Rough figures, taken from calculations and perturbed at random.

Checked the approximate DFT (r2SCAN) vacancy formation energy (VFE) for migration of the W_Pt–v_Pt pair in fcc platinum and got 0.43 eV.
Entry for the amorphous Ti0.50(Si,Ge)0.50 contact to Si0.5Ge0.5 with Si replaced by B at film site 4 (neighbouring atoms 3 Ti, 1 Ge and 2 Si, wide sample 9): approximate r2SCAN (VASP, relaxed, k points: 3) ΔSBH for electrons = about 0.2 eV.
Property: φBp; system: hexagonal erbium(0001) on a trigonal SrMg2N2(0001) substrate (remark: this method failed a lab check: a barrier's change between two metals on one substrate; 4f levels left out); approximate r2SCAN+rVV10 with HSE06 band edges value: about 2.35 eV.
The approximate r2SCAN with HSE06 band edges prediction for the φBp of tetraberyllium boride in contact with AlGaN2(10-10) (remark: this method failed its lab check) is 2.71 eV.
Question: For the Si-on-Si0.75Ge0.25(001) heterojunction with Pb incorporated on an interfacial Ge or Si lattice site (impurity sheet density 1.66×10¹⁴ cm⁻²) (remark: the alloy is an ordered stand-in), what is the E(Si site, 1st atomic layer of Si0.75Ge0.25) − E(main interface site) in approximate DFT (r2SCAN)? Answer: -0.05 eV.
Our approximate DFT (r2SCAN) estimate of the impurity transfer energy from bulk In0.5Ga0.5As to bulk In0.5Al0.5As for cadmium incorporated on aluminum, gallium or indium sites at the interface between In0.5Al0.5As and the In0.5Ga0.5As(001) substrate (impurity sheet density 1.44×10¹⁴ cm⁻²) is 0.1 eV.
Approximate hybrid DFT (HSE06) relative energy (As site in bulk-like In0.5Ga0.5As vs. main interface site) for N_As or N_P at the In0.5Ga0.5As/InP(001) interface (impurity sheet density 1.43×10¹⁴ cm⁻²): 0.09 eV.
In the case of migration of the Ni_Ti–v_Ti pair in hcp titanium, the binding energy between a solute atom and a vacancy (positive if favourable) from approximate DFT (r2SCAN) is about 0.0 eV.
According to approximate hybrid DFT (HSE06), the (+1/+2) charge transition level below the CBM for a missing Ga atom next to substitutional Mn on the Ga site in hexagonal gallium mononitride equals about 2.6 eV.
The predicted shift in band alignment of silicon with respect to Si0.75Ge0.25 for the Si-on-Si0.75Ge0.25(001) heterojunction with N incorporated on an interfacial Ge or Si lattice site (impurity sheet density 0.83×10¹⁴ cm⁻²) (remark: another sort of site lies lower; the alloy is an ordered stand-in; a nearly equal site gives another shift), using approximate DFT (r2SCAN), is about 0.01 eV.
Property: Gibbs energy of GB segregation; system: Mn dissolved in Co (hcp) at 850 K; approximate DFT (r2SCAN) value: about -0.57 eV.
The approximate DFT (r2SCAN) metastable (+1/+2) charge transition level above the VBM for a H interstitial defect next to a missing C atom in 3C-carborundum is 0.68 eV.
The approximate DFT (r2SCAN) data give the interfacial segregation energy relative to bulk InP for Te in place of As or P at the interface of In0.5Al0.5As on InP(001) (1.43×10¹⁴ per cm²) as 0.01 eV.
At the approximate r2SCAN+rVV10 with HSE06 band edges level, the valence band lineup (film measured from the substrate) for a cubic aluminum arsenide (100)/tetragonal magnesium fluoride (100) junction is about 6.38 eV.
With the approximate DFT (r2SCAN) functional, the relative energy (In site in bulk-like In0.5Al0.5P vs. main interface site) for tin incorporated on aluminum, gallium or indium sites at the interface between In0.5Al0.5P and the In0.5Ga0.5P(001) substrate (impurity sheet density 1.55×10¹⁴ cm⁻²) works out to -0.02 eV.
We report the approximate r2SCAN+rVV10 with HSE06 band edges conduction band lineup (top layer measured from the bottom layer) for a bilayer with tungsten ditelluride on top of MoxW1−xTe2 (x = 0.5) as about -0.1 eV.
For reference, the approximate DFT (r2SCAN) segregation energy at the most favorable site for the Ti host with Sn solute at T = 600 K is -0.5 eV.
The approximate hybrid DFT (HSE06) value of the change in ΔEv and ΔEc (Si0.5Ge0.5 − Si) for Sn in place of Ge or Si at the interface of Si0.5Ge0.5 on Si(110) (1.19×10¹⁴ per cm²) (remark: the alloy is an ordered stand-in) is -0.01 eV.
